# Surrogate-model predictions (not simulated directly)

When K3Au(CN)6 (space group P21/c) is calculated with ML-r2SCAN shifted to the HSE06 gap, the optical birefringence (λ → ∞) is 0.041.
When LaRh₃Ge (space group I4mm, #107) is calculated with ML-r2SCAN meta-GGA, the rms electron group velocity at E_F is 3.93 ×10⁵ m/s.
We ran ML-r2SCAN meta-GGA on Ta₃Mo₂Pd (space group P4/mmm, #123) and found that its second-order elastic constant C12 is 174 GPa.
We ran ML-r2SCAN meta-GGA on Sr₈La₄Ga₃Ag₂Au (space group R3, #146) and found that its L* value is 80.0.
We ran ML-r2SCAN meta-GGA on ZrIr3 (space group P63/mmc) and found that its inverse volume compressibility is 290 GPa.
When Y₄AlSb₂ (space group I4/mcm, #140) is calculated with ML-r2SCAN meta-GGA, the ε_2^inter(0.75 eV) is 27.0.
When Sc5MnCu4 (space group P4/mmm) is calculated with ML-r2SCAN meta-GGA, the second-order elastic constant C13 is 65 GPa.
When Tm incorporated on the Ga sublattice in GaSb (space group #216) (at the chemical potential limit most favorable to the defect) is calculated with ML-r2SCAN+rVV10 with HSE06 band edges (remark: further charges may be stable), the formation energy in the +1 charge state with the Fermi level at the valence band maximum is 2.66 eV.